ML estimates (not calculations)

CuMg₁₄BaO₁₆ (P3m1) by ML-r2SCAN meta-GGA => estimated band gap volume deformation potential 0.75 eV
ScV₂AsO₇ (I4₁md) by ML-r2SCAN meta-GGA => estimated band gap volume deformation potential 0.68 eV
CdTa2O6 (P21/c) by ML-r2SCAN meta-GGA => estimated band gap volume deformation potential -1.86 eV
Na3TlSe2 (Pnma) by ML-r2SCAN meta-GGA => estimated band gap volume deformation potential -0.59 eV
In₇S₁₀ (R32) by ML-r2SCAN+rVV10 => estimated band gap volume deformation potential -0.43 eV
BiGa₂S₄ (P4/nnc) by ML-r2SCAN meta-GGA => estimated band gap volume deformation potential 0.19 eV
Al₈ZnGe₅O₂₈ (P1) by ML-r2SCAN meta-GGA => estimated band gap volume deformation potential -3.20 eV
CdGa₄O₇ (C2/c) by ML-r2SCAN meta-GGA => estimated band gap volume deformation potential -4.50 eV
NaBa₂ReN₄ (P2₁/m) by ML-r2SCAN meta-GGA => estimated band gap volume deformation potential -0.68 eV
Sr5O4Se (I4/mmm) by ML-r2SCAN+rVV10 => estimated band gap volume deformation potential 0.42 eV
Au₇Sb₁₀I (P4/nmm) by ML-r2SCAN meta-GGA => estimated band gap volume deformation potential 1.74 eV
MgZrP₂ (I4₁/amd) by ML-r2SCAN meta-GGA => estimated band gap volume deformation potential 2.38 eV
Zr₂TiO₆ (P-31m) by ML-r2SCAN+U => estimated band gap volume deformation potential -2.82 eV
Rb2Se (Pnma) by ML-r2SCAN+rVV10 => estimated band gap volume deformation potential -3.17 eV
ordered YSe₁.₇₅S₀.₂₅ (P1) by ML-r2SCAN meta-GGA => estimated band gap volume deformation potential 4.17 eV
CsBePS₄ (I-4) by ML-r2SCAN meta-GGA => estimated band gap volume deformation potential 1.16 eV
YV3O9 (C2) by ML-r2SCAN meta-GGA => estimated band gap volume deformation potential -0.28 eV
RuW2S4 (P-1) by ML-r2SCAN meta-GGA => estimated band gap volume deformation potential 1.82 eV
MgAl₂Se₂S₂ (R-3m) by ML-r2SCAN+rVV10 => estimated band gap volume deformation potential -0.45 eV
Sr4GeSi (P4/mmm) by ML-r2SCAN meta-GGA => estimated band gap volume deformation potential 1.19 eV
Cd₂TeO₅ (C2/c) by ML-r2SCAN meta-GGA => estimated band gap volume deformation potential -4.95 eV
Zr₄CuSb₄Pd₃S₁₆ (P1) by ML-r2SCAN meta-GGA => estimated band gap volume deformation potential 1.17 eV
ordered CdSe₀.₇₅S₀.₂₅ (Pmn2₁) by ML-r2SCAN+rVV10 => estimated band gap volume deformation potential -2.34 eV
MnZnCoO₄ (P-1) by ML-r2SCAN+U => estimated band gap volume deformation potential -0.91 eV
BaSrIn6O11 (I41/a) by ML-r2SCAN meta-GGA => estimated band gap volume deformation potential -5.71 eV
Cs3NiCl7 (P4/mbm) by ML-r2SCAN+U+rVV10 => estimated band gap volume deformation potential 1.06 eV
Mg6H10Cu2N20 (P21/c) by ML-r2SCAN+rVV10 => estimated band gap volume deformation potential 0.77 eV
K₂CaSn₂S₄ (C2/m) by ML-r2SCAN+rVV10 => estimated band gap volume deformation potential 2.38 eV
La2NiAlS5 (Cmc21) by ML-r2SCAN meta-GGA => estimated band gap volume deformation potential 1.40 eV
Co3As5O12 (Pm) by ML-r2SCAN meta-GGA => estimated band gap volume deformation potential 0.90 eV
BaY₂Te₄ (Pnma) by ML-r2SCAN+rVV10 => estimated band gap volume deformation potential 2.98 eV